Estimated by a model fitted to DFT

surrogate HSE run on wurtzite gallium nitride in P6_3mc, Se-for-N substitution neighboring the C interstitial (Se_{N}–C_{i}) (remark: shallow levels aren't counted) finished: donor level (+/0) above Ev = 2.3 eV